* Nb4GaNiSb3Os3 (C222): ML-DFT-r2SCAN valence band DOS mass 1.38 mₑ
* monoclinic BaZn(SeO$_3$)$_2$ (C2/c): ML-r2SCAN+U valence band DOS mass 7.2 mₑ
* orthorhombic Sr$_3$CaRhClF$_{10}$ (Cmcm): ML-DFT-r2SCAN valence band DOS mass 19.3 mₑ
* monoclinic K$_2$BeCl$_4$ (P2$_1$/m): ML-r2SCAN+rVV10 valence band DOS mass 5.2 mₑ